Estimates for ideal, clean interfaces

| formula | theory | remark | interfacial cleavage energy [J m⁻²] |
|---|---|---|---|
| Mg(0001) on a Bi2O3(010) (bismite type) substrate | ML-r2SCAN+rVV10 | this method failed a lab check: a work of adhesion's change between two substrates | 0.68 |